Predictions of a model fitted to DFT for known or invented materials:

[ML-r2SCAN meta-GGA] largely disordered BeRh on amorphous HfSiO4 with 4.5 O/nm² between them (remark: a learned potential made the glass): unrelaxed W_ad = 2.51 J/m^2
[ML-r2SCAN meta-GGA] largely disordered TlW on amorphous ZrO2 with 7 O/nm² between them (remark: a learned potential made the glass): unrelaxed W_ad = 2.21 J/m^2
[ML-r2SCAN meta-GGA] LuPd/a-Al2O3 interface (remark: a learned potential made the glass): unrelaxed W_ad = 2.64 J/m^2
[ML-r2SCAN meta-GGA] crystalline NbTaC2/a-HfSiO4 interface (remark: a learned potential made the glass): unrelaxed W_ad = 1.18 J/m^2
[ML-r2SCAN meta-GGA] largely disordered LuW/a-HfO2 interface (remark: a learned potential made the glass): unrelaxed W_ad = 4.37 J/m^2
[ML-r2SCAN meta-GGA] crystalline HfZrC2/a-Al2O3 interface, interfacial oxygen 2 nm⁻² (remark: a learned potential made the glass): unrelaxed W_ad = 3.19 J/m^2
[ML-r2SCAN meta-GGA] crystalline Lu3Ni/a-HfO2 interface, interfacial oxygen 2 nm⁻² (remark: a learned potential made the glass): unrelaxed W_ad = 4.37 J/m^2
[ML-r2SCAN meta-GGA] AgPb on amorphous HfSiO4 with 7 O/nm² between them (remark: a learned potential made the glass): unrelaxed W_ad = 1.76 J/m^2
[ML-r2SCAN meta-GGA] crystalline AuYN2/a-ZrO2 interface (remark: a learned potential made the glass): unrelaxed W_ad = 2.25 J/m^2
[ML-r2SCAN meta-GGA] crystalline AgNi/a-HfO2 interface (remark: a learned potential made the glass): unrelaxed W_ad = 0.99 J/m^2
[ML-r2SCAN meta-GGA] BiLa/a-ZrO2 interface, interfacial oxygen 7 nm⁻² (remark: a learned potential made the glass): unrelaxed W_ad = 3.27 J/m^2
[ML-r2SCAN meta-GGA] HfMo/a-Al2O3 interface (remark: a learned potential made the glass): unrelaxed W_ad = 3.45 J/m^2